Rough figures, taken from calculations and perturbed at random.

For a system consisting of Sn hopping between interstitial positions in hexagonal lanthanum sesquioxide (q=0), the approximate hybrid DFT (HSE06) migration barrier in the (0 0 1) plane is about 0.8 eV.
Result for H hopping between interstitial positions in rhombohedral yttrium oxide fluoride (q=+1), approximate hybrid DFT (HSE06) level, migration barrier in the (0 0 1) plane: about 0.4 eV.
Approximate DFT (r2SCAN) predicts the E$_{mig}$ for 3D diffusion for Co migration by the interstitial mechanism in Si (Fd-3m, diamond-cubic, charge +1, unpaired electrons: 2) to be about 0.19 eV.
Evaluating the migration energy along [0 1 0] for Cl migration by the interstitial mechanism in Ga2O3 (C2/m, β-phase, charge +1) with approximate DFT (r2SCAN) gives 0.15 eV.
For Cu migration by the vacancy mechanism in ZnO (P63mc, wurtzite, on Zn's site, paired with a vacancy of Zn, charge -2, unpaired electrons: 1), we find the approximate DFT (r2SCAN) migration barrier in the (0 0 1) plane to be about 1.3 eV.
[approximate hybrid DFT (HSE06)] The E$_{mig}$ for 3D diffusion for Hf hopping between interstitial positions in zinc-blende boron monoarsenide (q=0) is about 2.7 eV.
For C hopping between interstitial positions in monoclinic zirconium(IV) oxide (q=-2), we find the approximate hybrid DFT (HSE06) migration barrier in the (1 0 0) plane to be about 1.77 eV.
For the Pd–vacancy pair moving on the Al sublattice in Al (aluminium), we find the approximate DFT (r2SCAN) E$_{mig}$ for 3D diffusion to be 1.03 eV.
